Surrogate-model predictions

ML-predicted r2SCAN meta-GGA predicts that diffusion of gallium-site sodium via gallium vacancies in β-gallium oxide (net charge -5) has a migration barrier of 1.93 eV. ML-predicted HSE06 hybrid DFT gives the Mo_C–Pd_Si pair in 4H-silicon carbide [P6_3mc] (remark: shallow levels aren't counted) a transition level above valence band (-1/-2) of 2.98 eV. ML-HSE06 hybrid DFT predicts that the N_O–Nb_Hf pair in polar orthorhombic hafnium oxide [Pca2_1] (remark: shallow levels aren't counted) has a transition level above valence band (+4/+2) of 1.49 eV. estimated HSE06 hybrid DFT predicts that Cu on Ga's site next to interstitial N in wurtzite GaN [P63mc] has a binding energy (positive if they attract) (between neutral defects) of 3.19 eV. ML-r2SCAN meta-GGA gives Cl migration by the interstitial mechanism in Y2O3 [Ia-3] (bixbyite, charge +3) a migration barrier of 1.96 eV. surrogate HSE06 hybrid DFT predicts that C on N's site next to Zr on Si's site in β-Si3N4 [P63/m] has a binding energy (positive if they attract) (between neutral defects) of -0.44 eV. ML-predicted HSE06 hybrid DFT predicts that diffusion of silicon-site rhenium via silicon vacancies in silicon (Si) (net charge 0) has a migration barrier of 1.97 eV. ML-HSE06 hybrid DFT gives the Ca_In–Mn_In pair in indium phosphide (InP) a binding energy (positive if they attract) (Fermi level at mid-gap) of -0.05 eV. ML-estimated HSE06 hybrid DFT predicts that the Ca_In–Y_Ga pair in CuAu-type InGaAs2 (ordered alloy phase) has a binding energy (positive if they attract) (Fermi level at mid-gap) of -0.08 eV. ML-predicted HSE06 hybrid DFT predicts that the Al_In–N_i pair in cubic indium oxide has a binding energy (positive if they attract) (Al_In(0) + N_i(0) → Al_In–N_i(0)) of 0.55 eV. ML-predicted HSE06 hybrid DFT gives the Ba_Zr–La_Zr pair in monoclinic zirconia [P2_1/c] (remark: shallow levels aren't counted) a transition level above valence band (+1/0) of 0.5 eV. ML-estimated HSE06 hybrid DFT predicts that the Nb_Ti–Ni_i pair in anatase titanium dioxide (remark: shallow levels aren't counted) has a transition level above valence band (+2/+1) of 3.14 eV. estimated HSE06 hybrid DFT gives the B_Hf–Li_i pair in HZO (HfZrO4) [Pc] (ordered alloy phase) a binding energy (positive if they attract) (Fermi level at the conduction band's bottom) of 1.22 eV. ML-HSE06 hybrid DFT predicts that the La_Mg–V_O pair in magnesium oxide (MgO) has a binding energy (positive if they attract) (Fermi level at mid-gap) of -0.06 eV. ML-predicted HSE06 hybrid DFT gives the As_O–Ga_Be pair in α-beryllium oxide a binding energy (positive if they attract) (Fermi level at mid-gap) of 1.72 eV. ML-HSE06 hybrid DFT predicts that the B_La–Ba_Al pair in rhombohedral perovskite lanthanum aluminate has a binding energy (positive if they attract) (Fermi level at the valence band's top) of 1.37 eV. ML-predicted r2SCAN meta-GGA gives diffusion of oxygen-site phosphorus via oxygen vacancies in α-quartz silica (net charge 0) a migration barrier of 4.22 eV. ML-estimated HSE06 hybrid DFT predicts that the As_Al–Li_i pair in alpha-alumina [R-3c] has a binding energy (positive if they attract) (As_Al(-2) + Li_i(+1) → As_Al–Li_i(-1)) of 1.59 eV. surrogate HSE06 hybrid DFT predicts that Br on P's site next to interstitial vanadium (V, which isn't a vacancy) in zinc-blende GaP [F-43m] (remark: shallow levels aren't counted) has a transition level above valence band (0/-1) of 2.21 eV. ML-HSE06 hybrid DFT gives La on Sn's site next to Sr on Sn's site in α-SnO [P4/nmm] a binding energy (positive if they attract) (between neutral defects) of 0.05 eV. ML-estimated HSE06 hybrid DFT predicts that the Sc_Si–Be_i pair in zinc-blende SiGe (ordered alloy phase) has a binding energy (positive if they attract) (Sc_Si(-1) + Be_i(0) → Sc_Si–Be_i(-1)) of 0.28 eV. ML-predicted HSE06 hybrid DFT predicts that the Cl_C–Ni_i pair in cubic diamond (carbon) has a binding energy (positive if they attract) (Cl_C(-1) + Ni_i(-1) → Cl_C–Ni_i(-2)) of 2.92 eV. surrogate HSE06 hybrid DFT gives the Be_i–H_i pair in c-boron nitride (remark: shallow levels aren't counted) a transition level above valence band (+1/0) of 5.11 eV. surrogate HSE06 hybrid DFT gives a complex of a hafnium atom occupying a lanthanum lattice site and a vanadium interstitial defect in A-lanthanum oxide a binding energy (positive if they attract) (between neutral defects) of 1 eV. ML-HSE06 hybrid DFT predicts that the Ca_Al–K_i pair in aluminum nitride (AlN) has a binding energy (positive if they attract) (between neutral defects) of 5.36 eV.